Estimated by a model fitted to DFT

When orthorhombic LaRh(001) deposited on tetragonal calcium chromate (101) is calculated with estimated r2SCAN+rVV10 (remark: this method failed a lab check: work of separation), the work of interfacial separation is 2 J m-2. We ran estimated r2SCAN+rVV10 on cubic vanadium nitride (100) deposited on orthorhombic SRO(010) and found that its work of interfacial separation is 3.72 J m-2. When tetragonal titanium trialuminide (101) deposited on tetragonal tellurium dioxide (100) is calculated with estimated r2SCAN+rVV10 (remark: this method failed a lab check: work of separation), the work of interfacial separation is 3.07 J m-2. When cubic HfW2(111) deposited on orthorhombic Zr3AlN(010) is calculated with estimated r2SCAN+rVV10, the work of interfacial separation is 4.74 J m-2. When orthorhombic tungsten diphosphide (111) deposited on tetragonal CoPt(100) is calculated with estimated r2SCAN+rVV10, the work of interfacial separation is 3.51 J m-2. We ran estimated r2SCAN+rVV10 on tetragonal NbRu(101) deposited on cubic LuRh2(111) and found that its work of interfacial separation is 4.84 J m-2. When P-6m2 TaN(10-11) on P21/c TaON(111) is calculated with estimated r2SCAN+rVV10 (remark: this method failed a lab check: work of separation), the work of interfacial separation is 3.45 J m-2. We ran estimated r2SCAN+rVV10 on Fm-3m TiN(100) on I-42d AgGaS2(101) (remark: this method failed a lab check: work of separation) and found that its work of interfacial separation is 0.92 J m-2. We ran estimated r2SCAN+rVV10 on cubic ScRh3(100) deposited on trigonal lanthanum oxysulfide (01-11) (remark: this method failed a lab check: work of separation) and found that its work of interfacial separation is 1.71 J m-2. We ran estimated r2SCAN+rVV10 on Pm-3m NiAl(110) on I4/mmm In(110) and found that its work of interfacial separation is 1.7 J m-2. When monoclinic gallium oxide (100) deposited on monoclinic lithium orthotantalate (001) is calculated with estimated r2SCAN+rVV10, the work of interfacial separation is 1.81 J m-2. When cubic SnF3(100) deposited on cubic cesium lead bromide (100) is calculated with estimated r2SCAN+rVV10, the work of interfacial separation is 0.37 J m-2.